Surrogate-model predictions

Task: estimate the ML-HSE06 result for a hafnium vacancy paired with an extra, interstitial copper atom in monoclinic HfO2.
Answer: pair binding energy at total charge -1 4.41 eV

Q: What does estimated HSE06 give for a Cr interstitial next to interstitial Li in diamond cubic Si (space group Fd-3m)?
A: The binding energy (positive if they attract) (Cr_i(+1) + Li_i(+1) → Cr_i–Li_i(+2)) is -0.17 eV.

Q: What does ML-estimated HSE06 give for the first-neighbour pair formed by W at a site normally held by Ga and the Sc-on-Ga substitution in wurtzite GaN?
A: The energy lowering upon pairing, Sc_Ga(0) + W_Ga(+3) → Sc_Ga–W_Ga(+3) is 0.08 eV.